A fitted model's guesses (not first-principles results):

When Sr2ZrO4 (space group P4_2/ncm) is calculated with ML-r2SCAN meta-GGA (remark: without LO-TO splitting), the highest optical phonon frequency at Γ is 763 1/cm.
When Zr9Ta7N24 (space group R-3) is calculated with ML-r2SCAN meta-GGA (remark: without LO-TO splitting), the highest optical phonon frequency at Γ is 791 1/cm.